# Predictions of a model fitted to DFT for known or invented materials (not calculations)

Formula; Space group; System; Method; Remark; Formation energy for E_F in the middle of the band gap [eV]
LiGeSeS; P1; vacant Se site (VSe), growth conditions giving the lowest defect formation energy; ML-r2SCAN+rVV10 with HSE06 band edges; further charges may be stable; 1.1